# Properties predicted by machine learning (not first-principles results)

When the PbTe(100)/RbCl(100) interface is calculated with ML-r2SCAN+rVV10 (remark: this method failed a lab check), the work of separation (WoS) is 0.30 J/m2.
When R3m InSe(0001) on Fm-3m K2O(111) is calculated with ML-r2SCAN+rVV10 (remark: this method failed a lab check), the work of separation (WoS) is 0.28 J/m2.
We ran ML-r2SCAN+rVV10 on P42/mnm GeO2(101) on Fm-3m Au(111) (remark: this method failed a lab check) and found that its work of separation (WoS) is 0.88 J/m2.
We ran ML-r2SCAN+rVV10 on the AlP(110)/Ba₂ZrO₄(110) interface (remark: this method failed a lab check) and found that its work of separation (WoS) is 1.55 J/m2.
We ran ML-r2SCAN+rVV10 on the PbS(111)/CaMoO₄(101) interface (remark: this method failed a lab check) and found that its work of separation (WoS) is 0.57 J/m2.
When the LiBr(100)/AlGaAs₂(100) [zincblende (110)] interface is calculated with ML-r2SCAN+rVV10 (remark: this method failed a lab check), the work of separation (WoS) is 0.47 J/m2.
When the CsBr(100)/Sr₃Sn₂O₇(100) interface is calculated with ML-r2SCAN+rVV10 (remark: this method failed a lab check), the work of separation (WoS) is 0.38 J/m2.
When the PbCl₂(001)/Cu₂CdSiTe₄(001) interface is calculated with ML-r2SCAN+rVV10 (remark: this method failed a lab check), the work of separation (WoS) is 0.38 J/m2.
When the MoB(001)/Ge(110) interface is calculated with ML-r2SCAN+rVV10 (remark: this method failed a lab check), the work of separation (WoS) is 2.27 J/m2.
We ran ML-r2SCAN+rVV10 on the Ca(111)/LaS(100) interface (remark: this method failed a lab check) and found that its work of separation (WoS) is 0.84 J/m2.
We ran ML-r2SCAN+rVV10 on the Ni₃Sn₄(201̄)/CaSe(100) interface, lattice match 2 (remark: this method failed a lab check) and found that its work of separation (WoS) is 0.72 J/m2.
We ran ML-r2SCAN+rVV10 on the Pd₂Si(112̄1)/YPd₃(110) interface (remark: this method failed a lab check) and found that its work of separation (WoS) is 3.42 J/m2.
We ran ML-r2SCAN+rVV10 on the MgS(100)/PbZrO₃(001) interface (remark: this method failed a lab check) and found that its work of separation (WoS) is 1.41 J/m2.
When C2/m TaSb2(001) on Fm-3m GeTe(111), fit 2 is calculated with ML-r2SCAN+rVV10 (remark: this method failed a lab check), the work of separation (WoS) is 1.82 J/m2.
When the InF₃(101̄4)/cubic CdSe(110) interface is calculated with ML-r2SCAN+rVV10 (remark: this method failed a lab check), the work of separation (WoS) is 0.87 J/m2.
When the InP(110)/GaSe(0001) [P6₃/mmc] interface is calculated with ML-r2SCAN+rVV10 (remark: this method failed a lab check), the work of separation (WoS) is 0.24 J/m2.
When F-43m InSb(100) on I4/mmm Sr2TiO4(001) is calculated with ML-r2SCAN+rVV10 (remark: this method failed a lab check), the work of separation (WoS) is 0.60 J/m2.
We ran ML-r2SCAN+rVV10 on P-3m1 MgAl2C2(0001) on Fm-3m MgO(100) (remark: this method failed a lab check) and found that its work of separation (WoS) is 1.16 J/m2.
We ran ML-r2SCAN+rVV10 on the InP(110)/ScAlO₃(100) interface (remark: this method failed a lab check) and found that its work of separation (WoS) is 0.72 J/m2.
We ran ML-r2SCAN+rVV10 on the Ta(110)/ZnSnF₆(112̄0) interface (remark: this method failed a lab check) and found that its work of separation (WoS) is 3.26 J/m2.
We ran ML-r2SCAN+rVV10 on the SiO₂(110) [I4̄2d]/AgSbF₆(110) interface (remark: this method failed a lab check) and found that its work of separation (WoS) is 1.48 J/m2.
When the SrHBr(001)/AlP(110) interface is calculated with ML-r2SCAN+rVV10 (remark: this method failed a lab check), the work of separation (WoS) is 0.20 J/m2.
We ran ML-r2SCAN+rVV10 on the CaS(100)/Sb₂S₃(100) interface, lattice match 2 (remark: this method failed a lab check) and found that its work of separation (WoS) is 0.29 J/m2.
When the Al(110)/XeF₂(110) interface is calculated with ML-r2SCAN+rVV10 (remark: this method failed a lab check), the work of separation (WoS) is 3.64 J/m2.